Values estimated by a neural network for materials that may not exist.

[ML-r2SCAN+rVV10] Cs2Cd3S6 in C2/c: average electron effective mass = 0.72 m₀
[ML-r2SCAN+rVV10] K2Se2Sn in P2_1/c, monoclinic: average electron effective mass = 0.81 m₀
[ML-r2SCAN+rVV10] As2Cs2HgRb2 in R-3m, rhombohedral: average electron effective mass = 0.30 m₀
[ML-DFT-r2SCAN] LiGdCu2O4 in P4/mmm: average electron effective mass = 0.84 m₀